Estimates, from a fitted model

We note that U3Ge2 has an ML-estimated formation enthalpy of -0.47 eV per atom.

We note that ErU2Cd4H5O13 has an ML-estimated formation enthalpy of -2.10 eV per atom.